The following values are all machine-learning estimates of the named functional's results, rather than calculations or measurements. Some random noise has been added.

Estimated r2SCAN puts the segregation energy (negative when the best interface site is more stable than a site inside the semiconductor) for an interface between La and Ge(110) containing one tantalum atom in an interstitial position (remark: an idealized interface) at about -2.53 eV.
We report the estimated r2SCAN interfacial dopant segregation energy for Bi on Si(100) with oxygen at an interstitial site at the interface (remark: an idealized interface) as about -0.8 eV.
In this work, the segregation energy (minimum dopant energy over interface sites minus its energy within the semiconductor) for amorphous Ba₀.₈La₀.₂O₁.₁ on Si(100) with the Pt_i defect at the interface (remark: an idealized interface; a learned potential made the glass) at the estimated r2SCAN level is -0.4 eV.
The minimum segregation energy (interface minus semiconductor interior, at the most favourable site) obtained with estimated r2SCAN for substitutional germanium on the Si site at the interface of Si(110) with an overlayer of Yb (remark: an idealized interface) is about -0.2 eV.
Evaluating the interface segregation energy for sulfur on a host lattice site located at the Si(100)/Lu₅Si₃ boundary (remark: an idealized interface) with estimated r2SCAN gives -3.1 eV.
The value we adopt for the estimated r2SCAN segregation energy (best interface site versus semiconductor bulk, negative values favour pile-up) of an interface between Rh₂Si and Si(110) containing one chlorine atom in an interstitial position (remark: an idealized interface) is about -3.16 eV.
The estimated r2SCAN dopant segregation energy (positive if the dopant prefers the semiconductor interior to every interface site) for the ScAs (rock salt)/Si(100) interface with the hydrogen interstitial (remark: an idealized interface) is -1.2 eV.
Going by estimated r2SCAN, the dopant segregation energy (best interface site relative to the semiconductor interior, negative if the interface is preferred) for Y₃Si₅ on Ge(100) with a single zinc interstitial at the interface (remark: an idealized interface) should be about -2.42 eV.
In estimated r2SCAN, the segregation energy per atom (most stable interface position minus a position inside the semiconductor) associated with substitutional magnesium at the plane of contact between ScNiGa₂ and Si(100) (remark: an idealized interface) is -2.9 eV.
Modelling Nb₃Rh on Si(100) with the N_Si substitutional defect at the interface (remark: an idealized interface) with estimated r2SCAN, one finds that the best-site segregation energy (interface minus semiconductor interior) is -2.02 eV.
The estimated r2SCAN prediction for the segregation energy per atom (most stable interface position minus a position inside the semiconductor) of phosphorus at a site normally held by Si at the boundary between Si(110) and a film of Ga (α-gallium) (remark: an idealized interface) is about -1.2 eV.
For reference, the estimated r2SCAN segregation energy (minimum dopant energy over interface sites minus its energy within the semiconductor) for silicon at a site normally held by Ge at the buried interface of CaGe (CrB type)-covered Ge(110) (remark: an idealized interface) is 0.08 eV.
We report the estimated r2SCAN interface segregation energy (lowest-energy interface site minus semiconductor bulk site) for an interstitial palladium atom sitting between the GdSi₂ film and the Si(110) surface (remark: an idealized interface) as about -2.35 eV.
